D019 AlNi3, neutral vacancy on the nickel sublattice, Ni-rich | ML-r²SCAN | ΔE_f: 1.42 eV
Ba4Cu3In2 (space group P-3m1, No. 164), neutral vacancy on the indium sublattice, In-rich | ML-r²SCAN | ΔE_f: 1.25 eV
KScO2 (space group P-1), neutral Sc vacancy, Sc-rich | ML-r²SCAN | ΔE_f: 12.98 eV
CsPaWO6 (space group Imma, No. 74), neutral vacancy on the oxygen sublattice, O-rich | ML-r²SCAN | ΔE_f: 4.98 eV